Estimates for ideal, clean interfaces

Q: What does ML-estimated r2SCAN+rVV10 give for zinc-blende ZnTe(100)/tetragonal LaCuOSe(102)?
A: The work of separation W$_{sep}$ is 0.63 J/m^2.

Q: What does ML-estimated r2SCAN+rVV10 give for trigonal CaMg$_{2}$N$_{2}$(10$\bar{1}$1)/B1 KI(100)?
A: The work of separation W$_{sep}$ is 0.27 J/m^2.